compound	symmetry	method	ρλ product along the least favorable axis [×10⁻¹⁶ Ω m²]
Sc18Nb12B6Ir3Pt2C4	P-62m	ML-r²SCAN	49